{"compound": "RbWBr6", "space_group": "C2/c", "method": "ML-r²SCAN+U+rVV10", "m_h* [m_0]": 3.7}